Every entry in this file is a machine-learned estimate of what the listed functional would return, not a calculated or measured result. Some random noise has been added.

Property: E_b (positive means attraction) for neutral defects; system: the rhenium-palladium pair (ReSi–PdN) in sinoite (Si2N2O); estimated HSE06 value: about 1.55 eV.
For a system consisting of Br on N's site next to interstitial Sc in BN (F-43m), the estimated HSE06 association energy (positive = bound) for neutral defects is about 0.1 eV.
Estimated r²SCAN puts the solute segregation energy (energy with the dopant at its preferred interface site less that with it in the semiconductor) for an interstitial Na atom at an interface site in the IrSi/SiGe(001) stack (remark: an idealized interface) at about -0.98 eV.
The estimated r2SCAN+rVV10 relaxed film-substrate work of separation for Bi(0001) in contact with MnP-type NiSi(011) across an interface containing C at 2.00 monolayer coverage (remark: this method has passed no lab check, and failed one on pairs that react) is about 0.4 J m⁻².
Within estimated HSE06, the complex binding energy (neutral defects, > 0 is attractive) for a Ca-for-Zn substitution paired with a Mn interstitial in wurtzite ZnO comes to 0.66 eV.
Estimated r²SCAN | a single B atom replacing Si at the junction of Ti and Si(110) (remark: an idealized interface) | dopant segregation energy (best interface site relative to the semiconductor interior, negative if the interface is preferred) | -0.81 eV
